Estimates from a network trained on simulations for known or invented materials.

Li6CaThO6 (space group P-31c) by ML-r2SCAN shifted to the HSE06 gap => refractive index for 589 nm light polarised normal to the c axis 1.79
SrNi2(VO4)2 (space group R-3), at 300 K by ML-r2SCAN+U => median heat-carrier MFP 4.9 nm
AgNi2SbTe4 (space group I-42m) by ML-r2SCAN+rVV10 => minimum lattice thermal conductivity κ_min 0.403 W/(m K)
BaLa2ZnSnAu6 (space group P-4m2) by ML-r²SCAN => solar absorptivity of the opaque material 39.5 %
HoCu4B2Pt18Rh5 (space group P4/mmm) by ML-r²SCAN => small-sphere absorption in water over the 400–700 nm range 14.1 μm²/μm³
AuNi3 (space group P4/mmm) by ML-r²SCAN => spin polarization at the Fermi level -70 %
Rb2WF8 (space group Imm2) by ML-r²SCAN => elastic tensor component C66 6.5 GPa
La8CoGa3 (space group P63mc) by ML-r²SCAN => transverse contraction ratio 0.342
Rh5Tc4Mn (space group P4/mmm) by ML-r²SCAN => logarithmic volume derivative of the magnetic moment 0.95
HgInAlTe2Se2 (space group P4) by ML-r2SCAN+rVV10 => Debye temperature from the mean phonon frequency 262 K
C20H19NO4Se (space group P1) by ML-r2SCAN+rVV10 shifted to the HSE06 gap => linear absorption coefficient (direct transitions, 589 nm) 0.0 per μm
Ba2MgMoN4 (space group Pmmn) by ML-HSE => predicted minimum direct band gap 2.44 eV